Output of a DFT surrogate for real and hypothetical materials (not simulated directly).

Task: estimate the ML-r2SCAN result for CoSb/a-HfSiO4 (remark: a learned potential made the glass).
Answer: unrelaxed W_ad 0.05 J m⁻²

Task: estimate the ML-r2SCAN result for La3Ag/a-HfSiO4 (remark: a learned potential made the glass).
Answer: unrelaxed W_ad 2.69 J m⁻²